# Approximate values from a learned model (not calculations)

| formula | space group | case | method | remark | result |
|---|---|---|---|---|---|
| FeScO3 | Pnma | - | ML-r²SCAN+U and HSE06 | - | ε_s 30.8 |
| Zr3INO13 | P3 | - | ML-r²SCAN+rVV10 | - | ΔH_f -1.98 eV per atom |
| I41/amd GdVO4(100) on R3m Sb2TeSe2(0001) | - | - | ML-r²SCAN+rVV10 with HSE06 band edges | 4f levels left out | ΔE_v (film relative to the substrate) -3.44 eV |
| KTl5Ag4O10 | Pc | neutral Ag vacancy, Ag-rich | ML-r²SCAN+rVV10 | - | E_form 1.17 eV |
| a-Y0.6Ta0.4O1.9 | - | - | ML-r²SCAN+rVV10 | a learned potential made the glass | energy of formation ΔE_f -3.56 eV per atom |
| ordered CsYCu2Te0.5S2.5 | R3m | - | ML-r²SCAN | - | estimated band-gap energy 0.97 eV |
| AgSc4AlNb6O24 | P-1 | - | ML-r²SCAN | - | estimated band-gap energy 0.85 eV |
| ordered SrCdTe0.5Se1.5 | C2 | - | ML-HSEsol | - | ε_s 10.2 |